- amorphous Ti–Zr–Si–O (29.3 at.% Ti, 2.7 at.% Zr, 1.3 at.% Si and 66.7 at.% O): ML-r²SCAN with HSE06's shift (remark: a learned potential made the glass; this method failed a lab check) predicted Tauc gap 4.04 eV
- β-Ga2O3(001) covered by ZrB12: ML-r²SCAN with HSE06 band edges (remark: this method failed a lab check) n-SBH 0.14 eV
- 3C-SiC(001) covered by Ru2Si: ML-r²SCAN interface energy E_int 1.61 J m⁻²
- HgZn4SeS4 (space group I-4): ML-r²SCAN+rVV10 B_0 75 GPa
- VTiLaN4 (space group P21/c): ML-r²SCAN ε(0) 26.7
- O8H4N2 (space group P21/c): ML-r²SCAN+rVV10 hole mass 15.4 m_e
- Zn2BeMgTe4 (space group I-42m), (102) facet: ML-r²SCAN ΔE_F* (r2SCAN) -0.25 eV
- junction between BaSnO3 and KTaO3, coherently strained to (001)-oriented LaScO3: an ML model of a dielectric-dependent hybrid + spin-orbit coupling (remark: this method failed a lab check) hole barrier from BaSnO3 into KTaO3 -0.41 eV
- LuAl3N4 (space group Cm): ML-r²SCANh ε(0) 9.4
- Ga5Be4B3O16 (space group R-3m), (0001) facet: ML-r²SCAN E_surf 1.28 J m⁻²
- Bi2La6ON (space group Fm-3m): ML-r²SCAN+rVV10 E_f -1.48 eV/atom
- NbTi2BN2 (space group P63mc): ML-GGA-PBEsol B_0 285 GPa
- Al0.9In0.1O1.5/GaN gate stack: ML-r²SCAN with hybrid band edges (remark: a learned potential made the glass; this method failed a lab check) conduction band offset (barrier for electrons) 1.37 eV
- Mg27Te23S4 (space group F-43m): ML-r²SCAN+rVV10 E_f -1.10 eV/atom
- amorphous Hf–Si–Zr–O (18.3 at.% Hf, 10.7 at.% Si, 4.3 at.% Zr and 66.7 at.% O): ML-r²SCAN+rVV10 (remark: a learned potential made the glass) volumetric mass density 6.56 g/cm^3
- 1L-WSSe (S side down)/Ag(110) interface: ML-r²SCAN+rVV10 with HSE06 band edges (remark: this method failed a lab check) n-SBH 0.29 eV